Approximate values: calculated results with some random noise added.

The unrelaxed work of separation that approximate r²SCAN+rVV10 assigns to the 1T-TaS2/single-layer MoSe2 contact is 0.04 J/m².
[approximate DFT-r2SCAN] The unrelaxed work of separation for the amorphous Al2O3–crystalline IrZn interface (remark: a learned potential made the glass) is about 1.25 J/m².
In the approximate r²SCAN+rVV10 description of monolayer WSe2 on TiC(100), the unrelaxed work of separation is about 0.83 J/m².
In this work, the unrelaxed work of separation for the amorphous ZrO2–largely disordered BeRh interface, with 4.5 O/nm² at the interface (remark: a learned potential made the glass) at the approximate DFT-r2SCAN level is 4.02 J/m².
System: monolayer TiS3 on Hf(0001) (remark: the sheet didn't stay whole); functional: approximate r²SCAN+rVV10; unrelaxed work of separation: about 6.80 J/m².
With approximate r²SCAN+rVV10, the unrelaxed work of separation for the In(101)/single-layer ZrNCl contact is 0.02 J/m².
The approximate DFT-r2SCAN result for the unrelaxed work of separation of Ru3Bi on amorphous HfO2 (remark: a learned potential made the glass) is about 0.28 J/m².
The approximate DFT-r2SCAN unrelaxed work of separation for the amorphous ZrO2–crystalline ScTa interface, with 4.5 O/nm² at the interface (remark: a learned potential made the glass) is 4.20 J/m².
Note that the approximate DFT-r2SCAN unrelaxed work of separation for CuW on amorphous Al2O3 (remark: a learned potential made the glass) is 1.05 J/m².
With approximate r²SCAN+rVV10, the unrelaxed work of separation for the RuAl(110)/single-layer MoSe2 contact is about 1.49 J/m².
Density functional theory with approximate DFT-r2SCAN puts the unrelaxed work of separation for the amorphous HfO2–Sn interface (remark: a learned potential made the glass) at about 0.7 J/m².
The short answer is that the approximate DFT-r2SCAN unrelaxed work of separation for the amorphous Al2O3–Nb3La interface (remark: a learned potential made the glass) is about 2.06 J/m².
Q: What is the approximate DFT-r2SCAN unrelaxed work of separation for the amorphous Al2O3–crystalline Ru3Re interface (remark: a learned potential made the glass)? A: about 1.57 J/m².
For the amorphous HfO2–Ni3Mo interface (remark: a learned potential made the glass), the approximate DFT-r2SCAN unrelaxed work of separation is about 2.07 J/m².
The unrelaxed work of separation obtained with approximate DFT-r2SCAN for the amorphous Al2O3–crystalline Zr3Mo interface, with 7 O/nm² at the interface (remark: a learned potential made the glass) is about 2.85 J/m².
